Estimates for ideal, clean interfaces

{"formula": "F-43m AgI(100) on Pnma BiF3(010)", "xc": "estimated r²SCAN+rVV10", "work of separation [J/m²]": 0.2}
{"formula": "PdCoO2(0001) on a ScRh3(111) substrate", "xc": "estimated r²SCAN+rVV10", "work of separation [J/m²]": 5}
{"formula": "Nb3Au(100) on a ScBO3(10-14) substrate", "xc": "estimated r²SCAN+rVV10", "remark": "this method failed a lab check: work of separation", "work of separation [J/m²]": 1.3}
{"formula": "R-3m Bi3Se4(0001) on R-3m RbNdO2(0001)", "xc": "estimated r²SCAN+rVV10", "remark": "this method failed a lab check: work of separation", "work of separation [J/m²]": 0.3}
{"formula": "P63/mmc Os(0001) on P-3m1 Zr5Te6(11-20)", "xc": "estimated r²SCAN+rVV10", "work of separation [J/m²]": 3.1}
{"formula": "Pd16S7(110) on a HoTe(100) substrate", "xc": "estimated r²SCAN+rVV10", "work of separation [J/m²]": 2.2}
{"formula": "Ru7B3(11-20) on a RbTbSe2(10-14) substrate", "xc": "estimated r²SCAN+rVV10", "remark": "this method failed a lab check: work of separation", "work of separation [J/m²]": 1.6}
{"formula": "trigonal La2O3(0001) on a 4H SiC(0001)A substrate", "xc": "estimated r²SCAN+rVV10", "work of separation [J/m²]": 2.3}
{"formula": "F-43m GaSb(110) on Imma Zn2SnO4(100) [spinel (110)]", "xc": "estimated r²SCAN+rVV10", "work of separation [J/m²]": 1.1}
{"formula": "tetragonal MoO2(100) on a Ca2Al2O5(110) substrate", "xc": "estimated r²SCAN+rVV10", "remark": "this method failed a lab check: work of separation", "work of separation [J/m²]": 1.2}
{"formula": "hexagonal MoS2(0001) on an YTaO4(001) substrate", "xc": "estimated r²SCAN+rVV10", "work of separation [J/m²]": 0.3}
{"formula": "TiAl(101) on a Fe2B(101) substrate", "xc": "estimated r²SCAN+rVV10", "work of separation [J/m²]": 4.4}